Rough figures, taken from calculations and perturbed at random.

Result for Be_Ge or Be_Si at the interface between Si and the Si0.75Ge0.25(001) substrate (1.66×10¹⁴ cm⁻²) (remark: the alloy is an ordered stand-in), approximate DFT (r2SCAN) level, relative energy when substituting for Si in the first Si0.75Ge0.25 atomic layer (main interface site = 0): 0.06 eV.
If you need the substitutional impurity energy on the arsenic site in the bulk region of Al0.25Ga0.75As, referenced to the principal interface site for Te in place of As at the interface of Al0.25Ga0.75As on GaAs(001) (1.56×10¹⁴ per cm²), approximate DFT (r2SCAN) gives about 0.06 eV.
Entry for Se substituting for Ge or Si at the interface between Si0.5Ge0.5 and the Ge(001) substrate (1.55×10¹⁴ cm⁻²) (remark: the alloy is an ordered stand-in): approximate hybrid DFT (HSE06) E(Ge site, 2nd Si0.5Ge0.5 atomic layer) − E(main interface site) = about 0.0 eV.
For the solute energy relative to the main interface site (Si site, third atomic layer on the Si side) of Be substituting for Ge or Si at the Si0.5Ge0.5/Si(001) heterointerface (1.69×10¹⁴ cm⁻²) (remark: the alloy is an ordered stand-in), approximate DFT (r2SCAN) yields about 0.5 eV.
The solute energy relative to the main interface site (Si site, third atomic layer on the Si side) for P substituting for Ge or Si at the Si0.5Ge0.5/Si(111) heterointerface (1.95×10¹⁴ cm⁻²) (remark: the alloy is an ordered stand-in), according to approximate DFT (r2SCAN), is about 0.0 eV.
Estimated substitutional impurity energy on the nitrogen site in the bulk region of Al0.25Ga0.75N, referenced to the principal interface site for carbon occupying the nitrogen site at the boundary between the Al0.25Ga0.75N layer and the underlying GaN(0001) (2.85×10¹⁴ cm⁻²) (approximate DFT (r2SCAN)): about 0.38 eV.
We consider Sn replacing Al, Ga or In at the interface of In0.5Al0.5As grown on (001) In0.5Ga0.5As (1.44×10¹⁴ cm⁻²), for which the approximate hybrid DFT (HSE06) substitutional impurity energy on the indium site in the bulk region of In0.5Al0.5As, referenced to the principal interface site is 0.09 eV.
Going by approximate DFT (r2SCAN), the E(Ga site, 2nd In0.25Ga0.75As atomic layer) − E(main interface site) for Zn in place of Ga or In at the interface of In0.25Ga0.75As on GaAs(001) (1.56×10¹⁴ per cm²) should be about 0.0 eV.
If you need the solute energy relative to the main interface site (Si site, third atomic layer on the Si side) for As substituting for Ge or Si at the Si0.5Ge0.5/Si(111) heterointerface (1.95×10¹⁴ cm⁻²) (remark: the alloy is an ordered stand-in), approximate hybrid DFT (HSE06) gives about 0.05 eV.
Using approximate DFT (r2SCAN), we find that the energy with respect to the main interfacial site when substituting for gallium in the fourth atomic layer of GaAs for the Mn-for-Ga or Mn-for-In substitution at the heterointerface of In0.5Ga0.5P on (001)-oriented GaAs (1.56×10¹⁴ cm⁻²) is about 0.21 eV.
Going by approximate hybrid DFT (HSE06), the energy of the interstitial configuration in the interior of the In0.5Ga0.5As layer, measured from the primary interface site for the In0.5Ga0.5As/InP(001) heterojunction with an interfacial Cl interstitial (1.43×10¹⁴ cm⁻²) (remark: a nearly equal site gives another shift) should be -0.13 eV.
[approximate hybrid DFT (HSE06)] The substitutional impurity energy on the gallium site in the bulk region of In0.5Ga0.5P, referenced to the principal interface site for Mn replacing Al, Ga or In at the interface of In0.5Al0.5P grown on (001) In0.5Ga0.5P (1.55×10¹⁴ cm⁻²) is about 0.0 eV.
